ML-r²SCAN+rVV10 gives ErBiBr6 in Amm2, #38 a bulk modulus of 21 GPa.

ML-r²SCAN+U+rVV10 gives Fe2PdWI11Br in Imm2, #44 a m_h of 2.2 m_0.

ML-r²SCAN+rVV10 predicts that RbAgHfS3 in P2_1/m, #11 (at 300 kelvin) has an isotopically pure κ_ph of 1.4 W/(m·K).

ML-HSE06 gives S86Ga14 glass (remark: a learned potential made the glass) a predicted bandgap energy with band tails omitted of 2.5 eV.

ML-r2SCAN gives C10H21NO7 in P2_1, #4 a shear modulus G of 8 GPa.

ML-r²SCAN+rVV10 gives Be4BPS4 (10-11) in R3m, #160 an ionisation energy of 5.8 eV.

ML-r²SCAN+rVV10 gives amorphous Ca68La16Nb16 oxide (remark: a learned potential made the glass) a Young's modulus of 74 GPa.

ML-r²SCAN, quasi-harmonic to first order gives Na2PtSiAl4Ge2 in I4/mmm, #139 a r²SCAN orientation-averaged coefficient of linear thermal expansion at 300 K of 17 10⁻⁶/K.